Neural-network predictions.

Calculations on Zr2O4(CO2) (R-3m, No. 166) with ML-DFT (r2SCAN) yield an electronic part of the relative permittivity (εel) of 4.31.
Calculations on the Zn0.3125Mg0.6875S0.625Se0.375/In0.3125Al0.6875As0.25P0.75 heterojunction, (110) orientation, at the in-plane lattice constant of GaAs with ML-HSE06 with spin–orbit coupling (remark: this method failed a lab check) yield a conduction band offset Ec(second layer) − Ec(first layer) of -0.15 eV.
With ML-DFT (r2SCAN), we obtain for La3Mg2SbO9 (P21/c) an electron band mass of 0.89 m₀.
Calculations on RbNdZnTe3 (Fm-3m) with ML-r²SCAN+rVV10 yield a mh* of 0.54 m₀.
Calculations on amorphous B46C33La21 at 2.679 g/cm³ with ML-r²SCAN+rVV10 (remark: a learned potential made the glass) yield a Young's modulus of elasticity of 198 GPa.
Calculations on the lanthanum tantalum oxide La3TaO7 (Cmcm, No. 63) with ML-DD-RSH-CAM with spin-orbit coupling yield an estimated energy gap of 6.23 eV.
Calculations on melt-quenched amorphous Si22.4Sc8.5La4.6O64.5 with an ML model of a learned potential yield a density of 3.14 g cm⁻³.
With ML-DFT (r2SCAN), we obtain for melt-quenched amorphous Al24.9Sr15.1La3O57 (remark: a learned potential made the glass) a static dielectric constant ε0 of 11.1.